Learned estimates of DFT results:

monoclinic Cu2In2S5Zn in Cm, palladium at the indium position (Pd_In) by ML-r2SCAN, against HSE06's band edges -> defect's deepest level, from the nearer band edge 0.439 eV
tetragonal O8PbZr3 in I-42m, iron interstitial defect (Fe_i) by ML-r2SCAN, against HSE06's band edges -> defect's deepest level, from the nearer band edge 1.62 eV
orthorhombic HfO16Sn7 in Immm, zirconium at the tin position (Zr_Sn) by ML-r2SCAN, against HSE06's band edges -> defect's deepest level, from the nearer band edge 0.421 eV
hexagonal F6ThTl2 in P-62m, tellurium at the fluorine position (Te_F) by ML-r2SCAN+rVV10, against HSE06's band edges -> defect's deepest level, from the nearer band edge 2.05 eV
cubic ordered Mg0.25Zn0.75Se in P-43m, arsenic at the selenium position (As_Se) by ML-r2SCAN, against HSE06's band edges -> defect's deepest level, from the nearer band edge 0.98 eV
La3SnO6 in R-3, interstitial P by ML-r2SCAN, against HSE06's band edges -> defect's deepest level, from the nearer band edge 1.65 eV
rhombohedral Ga3InMg2O8 in R-3m, hydrogen interstitial defect (H_i) by ML-r2SCAN, against HSE06's band edges -> defect's deepest level, from the nearer band edge 0.371 eV
Ac3Si6N11 in P4bm, Sb on Si's site by ML-r2SCAN, against HSE06's band edges -> defect's deepest level, from the nearer band edge 1.52 eV
tetragonal Cd3Mg2S4Te in I-4m2, bismuth at the tellurium position (Bi_Te) by ML-r2SCAN+rVV10, against HSE06's band edges -> defect's deepest level, from the nearer band edge 0.68 eV
triclinic B7Nb3O18 in P1, sodium interstitial defect (Na_i) by ML-r2SCAN, against HSE06's band edges -> defect's deepest level, from the nearer band edge 0.97 eV
tetragonal ordered In0.5Al0.5P in I-42d, strontium at the indium position (Sr_In) by ML-r2SCAN, against HSE06's band edges -> defect's deepest level, from the nearer band edge 0.482 eV
rhombohedral Ga7Te10 in R32, lanthanum at the gallium position (La_Ga) by ML-r2SCAN+rVV10, against HSE06's band edges -> defect's deepest level, from the nearer band edge 0.52 eV
TiSn2O6 in P-31m, interstitial Al by ML-r2SCAN, against HSE06's band edges -> defect's deepest level, from the nearer band edge 0.69 eV
orthorhombic O5Sc2Ti in Cmc2_1, chromium at the scandium position (Cr_Sc) by ML-r2SCAN, against HSE06's band edges -> defect's deepest level, from the nearer band edge 1.83 eV
sinoite (N2OSi2), arsenic at the silicon position (As_Si) by ML-r2SCAN, against HSE06's band edges -> defect's deepest level, from the nearer band edge 3.05 eV
Li3Al2GaTe3Se3 in P21, interstitial Ni by ML-r2SCAN+rVV10, against HSE06's band edges -> defect's deepest level, from the nearer band edge 1.09 eV
SrCa2O3 in Immm, interstitial Ni by ML-r2SCAN, against HSE06's band edges -> defect's deepest level, from the nearer band edge 2.07 eV
tetragonal Mg15PbTe16 in P-4m2, iron interstitial defect (Fe_i) by ML-r2SCAN, against HSE06's band edges -> defect's deepest level, from the nearer band edge 0.59 eV
monoclinic BiIn3S4 in Cc, hydrogen interstitial defect (H_i) by ML-r2SCAN+rVV10, against HSE06's band edges -> defect's deepest level, from the nearer band edge 0.164 eV
tetragonal Se2Si in I-42d, arsenic at the selenium position (As_Se) by ML-r2SCAN+rVV10, against HSE06's band edges -> defect's deepest level, from the nearer band edge 1.44 eV
Ag2CdSiSe2S2 in C2, As on S's site by ML-r2SCAN, against HSE06's band edges -> defect's deepest level, from the nearer band edge 0.71 eV
hexagonal Cd2O8Sn3 in P6_3mc, zinc interstitial defect (Zn_i) by ML-r2SCAN, against HSE06's band edges -> defect's deepest level, from the nearer band edge 0.347 eV
tetragonal BeCd3S4 in I-42m, silver at the cadmium position (Ag_Cd) by ML-r2SCAN, against HSE06's band edges -> defect's deepest level, from the nearer band edge 1.06 eV
Cd7ZnTe8 in F-43m, K on Cd's site by ML-r2SCAN+rVV10, against HSE06's band edges -> defect's deepest level, from the nearer band edge 0.331 eV
tetragonal B5CK in P4mm, nitrogen interstitial defect (N_i) by ML-r2SCAN, against HSE06's band edges -> defect's deepest level, from the nearer band edge 0.71 eV
orthorhombic O5TiY2 in Pnma, cobalt interstitial defect (Co_i) by ML-r2SCAN, against HSE06's band edges -> defect's deepest level, from the nearer band edge 2.50 eV
monoclinic CaIn4O7 in C2/c, copper at the indium position (Cu_In) by ML-r2SCAN, against HSE06's band edges -> defect's deepest level, from the nearer band edge 1.17 eV
orthorhombic HfO8Sn3 in Immm, manganese interstitial defect (Mn_i) by ML-r2SCAN, against HSE06's band edges -> defect's deepest level, from the nearer band edge 1.38 eV
triclinic Ag8Ge3S5Se6Te6Zn3 in P1, phosphorus at the selenium position (P_Se) by ML-r2SCAN, against HSE06's band edges -> defect's deepest level, from the nearer band edge 0.351 eV
orthorhombic ClLaTe in Pnma, sulfur at the chlorine position (S_Cl) by ML-r2SCAN+rVV10, against HSE06's band edges -> defect's deepest level, from the nearer band edge 0.319 eV
cubic H6K2RbY in Fm-3m, palladium interstitial defect (Pd_i) by ML-r2SCAN+rVV10, against HSE06's band edges -> defect's deepest level, from the nearer band edge 1.68 eV
orthorhombic OPb in Pbcm, potassium at the lead position (K_Pb) by ML-r2SCAN+rVV10, against HSE06's band edges -> defect's deepest level, from the nearer band edge 0.54 eV